Rough figures, taken from calculations and perturbed at random

{"compound": "monoclinic HfO2", "system": "first-neighbour pair formed by one Sc atom in place of a host Hf atom and a single Lu atom replacing Hf", "method": "approximate HSE06", "remark": "the host may rearrange around Lu_Hf–Sc_Hf(+2); the host may rearrange around Sc_Hf(+1)", "fixed-charge binding energy for Lu_Hf(+1) + Sc_Hf(+1) → Lu_Hf–Sc_Hf(+2) [eV]": 1.01}
{"compound": "4H-SiC", "space_group": "P63mc", "system": "complex of a vacant C site and Si on the C sublattice at nearest-neighbour separation", "method": "approximate HSE06", "remark": "Si_C–v_C can rearrange into a lower defect", "neutral binding energy [eV]": 1.65}
{"compound": "alpha-Al2O3", "space_group": "R-3c", "system": "C substituting for O with a single C atom replacing O as its nearest neighbour", "method": "approximate HSE06", "remark": "C_O–C_O(+4) may not be converged; the host may rearrange around C_O–C_O(+4); a level of C_O–C_O may be missing", "energy gain upon C_O(+2) + C_O(+2) → C_O–C_O(+4) [eV]": 3.46}
{"compound": "Hf0.5Zr0.5O2 in hafnia's polar orthorhombic form, with Hf and Zr in alternate (001) planes", "system": "vacancy left by a missing Zr atom in the first coordination shell of one F atom in place of a host O atom", "method": "approximate HSE06", "remark": "the host may rearrange around F_O–v_Zr(0); F_O–v_Zr can rearrange into a lower defect; v_Zr(0) can rearrange into a lower defect; the host may rearrange around v_Zr(0); v_Zr can rearrange into a lower defect", "neutral-state association energy [eV]": 4.87}
{"compound": "wurtzite GaN", "system": "Mn occupying one Ga site in the first coordination shell of an interstitial Ga atom", "method": "approximate HSE06", "remark": "Mn_Ga–Ga_i(+1) has rearranged away from the named sites", "Fermi-level-dependent binding energy at the conduction band's bottom [eV]": 2.17}
{"compound": "c-Si", "system": "S_Si-Si_i pair", "method": "approximate HSE06", "remark": "S_Si–Si_i(0) has rearranged away from the named sites", "pair binding energy (S_Si(0) + Si_i(0) → S_Si–Si_i(0)) [eV]": 4.25}